Estimates only: a machine-learned model predicted what each named method would give, and no value below is a calculation or measurement. Some random noise has been added.

The surrogate DFT (r2SCAN) functional places the relaxed film-substrate work of separation for the TiAl(101)/Ta2C(01-12) interface after the addition of O at an areal density of 10.6 nm^-2 (remark: not checked against measurements) at about 2.13 J/m².
We consider a single Nb interstitial at the NiGa/SiGe(110) interface (remark: an idealized interface), for which the surrogate DFT (r2SCAN) bulk-to-interface transfer energy (dopant energy at the best interface site minus that in the semiconductor) is about -2.0 eV.
Next is the Ni(001)/RuO2(110) interface after the addition of C at a dose of 1.1e15 cm^-2 (remark: this method has passed no lab check, and failed one on pairs that react), where surrogate r²SCAN+rVV10 puts the relaxed separation work (lower of the values for leaving the impurity on the film or on the substrate) at 2.0 J/m².
The attachment energy (one extra neutral interstitial joining a neutral cluster, positive if bound) obtained with surrogate hybrid DFT (HSE06) for the defect in diamond-cubic Ge (Fd-3m) made by adding interstitial Na to a dopant-vacancy complex of composition TeV is 1.3 eV.
If surrogate hybrid DFT (HSE06) is used for Ge on Zn's site next to Sn on In's site in InGaZnO4 (P2/m, an ordered alloy), the resulting binding energy (positive if they attract) (between neutral defects) is -0.8 eV.
According to surrogate r²SCAN+rVV10, the interfacial work of separation (both surfaces relaxed, impurity retained by the one that binds it more strongly) for W(110) deposited over an amount of Cl equivalent to 0.86 ML on Ta-terminated tungsten carbide-structured TaN(0001) (remark: this method has passed no lab check, and failed one on pairs that react) equals 1.26 J/m².
In the case of an interstitial B atom at the interface of CrGe on Si(111) (remark: an idealized interface), the dopant segregation energy (best interface site relative to the semiconductor interior, negative if the interface is preferred) from surrogate DFT (r2SCAN) is about -3.8 eV.
Question: For a nearest-neighbor Fe_Ge–S_Ge pair in α-germanium, what is the binding energy (positive if they attract) (between neutral defects) in surrogate hybrid DFT (HSE06)? Answer: about 1.9 eV.
This section concerns a vacancy with one C on neighbouring lattice sites in Si-I with interstitial Mo attached, whose trap binding energy (last interstitial only, all species neutral, positive if trapped) in surrogate hybrid DFT (HSE06) is 4.19 eV.
If surrogate r²SCAN+rVV10 is used for the Be(0001)/Ti-terminated TiB2(0001) stack with 9.5e14 H atoms per square centimetre between the layers (remark: this method has passed no lab check, and failed one on pairs that react), the resulting film-substrate work of separation (including relaxation, with the impurity remaining on the surface where it is more stable) is 2.49 J/m².
For P on N's site next to interstitial Ta in wurtzite AlN (P63mc), the Eb (neutral defects, energy cost of separating the pair) at the surrogate hybrid DFT (HSE06) level of theory is 1.7 eV.
Surrogate DFT (r2SCAN) dopant segregation energy (best interface site relative to the semiconductor interior, negative if the interface is preferred) for the Sn_Si substitutional defect at the junction of a-Al0.6Si0.4O1.7 and Si(001) (remark: an idealized interface; a learned potential made the glass): -0.2 eV.
The surrogate hybrid DFT (HSE06) value of the incremental interstitial binding energy for the complex formed when an interstitial Co atom joins a monovacancy with three Be substituted in its first shell in diamond-cubic Ge (Fd-3m) (remark: all defects neutral) is 1.7 eV.
